Estimates, from a fitted model

Columns: ML-estimated band gap [electron volts]; ML-estimated highest phonon frequency [cm-1]; ML-estimated average volume per atom [Å³]
Ag3B8La9O27 [P-62m, hexagonal], 4.03 1400 12.98
Ga0.2In0.8P (gallium indium phosphide) [F-43m, cubic], 1.63 350 24.2
NaNb0.95Ta0.05O3, 3.43 850 12.05
LiBe0.9PRu0.1, 1.65 620 13.42
MgO10Rb6Te2, 3.80 710 17.58
NaO5P2, 7.03 1300 12.58
Ho0.7Lu0.3VO4 (holmium lutetium vanadium oxide), 3.68 900 13.16
CaZnSe0.8S0.2O, 3.19 600 18.47